Estimated by a model fitted to DFT

| Crystal | Space group | Case | Method | Remark | Result |
|---|---|---|---|---|---|
| Si2N2O | Cmc21 | C on Si's site next to Sb on Si's site | estimated DFT-HSE06 | shallow levels aren't counted | transition level above valence band (+1/-1) 3.69 eV |
| monoclinic HfO2 | P21/c | P on O's site next to Si on Hf's site | surrogate DFT-HSE06 | shallow levels aren't counted | transition level above valence band (+5/+3) 1.9 eV |
| rutile tin dioxide | P4_2/mnm | Fe substitutional on Sn paired with an In substitutional on Sn | surrogate DFT-HSE06 | shallow levels aren't counted | transition level above valence band (0/-1) 1.51 eV |
| 3C-silicon carbide | - | Ga substitutional on C paired with a N substitutional on C | ML-DFT-HSE06 | shallow levels aren't counted | transition level above valence band (+2/+1) 0.23 eV |